Machine-learning estimates, not calculations

formula	symmetry	system	functional	remark	result
ZrO2	P42/nmc	Ni migration by the interstitial mechanism, tetragonal, charge 0	ML-DFT (r2SCAN)	-	migration barrier 1.38 eV
3C-SiC	F-43m	Be on Si's site next to interstitial Ni	ML-hybrid DFT (HSE06)	-	E_bind (> 0 is attractive) for Fermi energy at the conduction band edge 0.94 eV
wurtzite GaN	P63mc	C on N's site next to Na on Ga's site	ML-predicted hybrid DFT (HSE06)	-	E_bind (> 0 is attractive) for Fermi energy at the conduction band edge -1.82 eV
monoclinic HfO2	P21/c	(W(Hf)–Ta(Hf)) defect complex	ML-hybrid DFT (HSE06)	-	E_bind (> 0 is attractive) for Ta(Hf)^- + W(Hf)^- → (Ta(Hf)–W(Hf))^2- 0.01 eV
α-Al2O3	-	(Co(i)–Vac(O)) defect complex	ML-estimated hybrid DFT (HSE06)	shallow levels aren't counted	ε(0/+) − Ev 6.19 eV